# Output of a DFT surrogate for possibly hypothetical materials

Al<sub>0.53</sub>Y<sub>0.23</sub>Ti<sub>0.14</sub>Zr<sub>0.1</sub>O<sub>1.62</sub> glass | ML-r²SCAN+rVV10 (remark: a learned potential made the glass) | Young's modulus: 133 GPa
In<sub>0.56</sub>Al<sub>0.26</sub>Zn<sub>0.18</sub>O<sub>1.41</sub> glass | ML-r²SCAN+rVV10 (remark: a learned potential made the glass) | Young's modulus: 111 GPa
Ga<sub>0.4</sub>Sr<sub>0.3</sub>Te<sub>0.3</sub> glass | ML-r²SCAN+rVV10 (remark: a learned potential made the glass) | Young's modulus: 39.2 GPa
C<sub>52</sub>H<sub>29</sub>N<sub>5</sub>P<sub>14</sub> glass (2.228 g/cm3) | ML-r²SCAN+rVV10 (remark: a learned potential made the glass) | Young's modulus: 174 GPa
Co<sub>27</sub>Ni<sub>59</sub>P<sub>14</sub> glass | ML-DFT-r2SCAN (remark: a learned potential made the glass; the modulus is about 15% above a fully relaxed glass's) | Young's modulus: 129 GPa
amorphous Si74La19Bi7 oxide | ML-r²SCAN+rVV10 (remark: a learned potential made the glass) | Young's modulus: 64 GPa
amorphous Zn56Fe24Si11Ga9 oxide | ML-r²SCAN+rVV10 (remark: a learned potential made the glass) | Young's modulus: 90 GPa
In<sub>93</sub>Y<sub>7</sub> glass | ML-r²SCAN+rVV10 (remark: a learned potential made the glass) | Young's modulus: 41.1 GPa